Estimates, from a fitted model

For each compound: ML-estimated energy of formation [eV per atom]; ML-estimated Debye temperature [K]
CeTi₂Se₆: -1.41 220
FBr: -0.58 140
MnNbBr: -0.59 230
ScI₃: -1.40 130
Al4F16K3Rb: -3.70 440
LiAs₃O₈: -1.57 490
Mg₂Sb₂O₇: -2.20 580
Ca₂HgN₂: -0.67 330
BaAs₂Se₆: -0.58 160
Na₂WCl₆: -1.51 180
C₄H₂N₃: 0.31 250
Ta₀.₈Zr₀.₂: -0.03 230
Na₂Mn₃O₈ (P4bm): -1.90 460
BaFeH₃.₇₆F₀.₂₄: -0.54 320
Cs₂O₄Te: -1.65 170
Ta₂S₅: -1.01 240
MnV₂O₇ (P1̄): -2.18 410
Sb₃WO₁₀: -1.65 460
YC₂Br₇: -0.76 130
Mo₅Mn: 0.02 430
Zr₅Co: -0.20 260
Bi₂Te₁.₇S₁.₃: -0.23 170
NiF: -1.41 390
Cs₄NaLaIrCl₁₂: -2.00 150